ML estimates for real and hypothetical materials (not first-principles results):

the La-Al compound La₁₃Al₂ in P-1, No. 2 was studied in ML-r²SCAN+rVV10, where its compression modulus equals 28.5 GPa.
Within ML-r²SCAN+rVV10, K₂CdGeBr₆ in R3, No. 146 is found to have a compression modulus of 21.7 GPa.
Within ML-r²SCAN+U, Ba₂InMoO₆ (barium indium molybdenum oxide) in I4/mmm, No. 139 is found to have a compression modulus of 154 GPa.
Within ML-DFT-r2SCAN, AgInSe₂ (silver indium selenide) in P6₃/mmc, No. 194 is found to have a compression modulus of 63 GPa.
Within ML-DFT-r2SCAN, the Ta-Nb-Rh compound TaNb₄Rh₅ in P4/mmm, No. 123 is found to have a compression modulus of 242 GPa.
the Mn-Nb-Co-Rh compound Mn₆Nb₂Co₃Rh in Pmma, No. 51 was studied in ML-DFT-r2SCAN, where its compression modulus equals 145 GPa.
Within ML-DFT-r2SCAN, LiMgAl6 in Fm-3m is found to have a compression modulus of 72 GPa.
Within ML-r²SCAN+rVV10, Hf₄Be₂PdSiTe₂ in Pmm2, No. 25 is found to have a compression modulus of 109 GPa.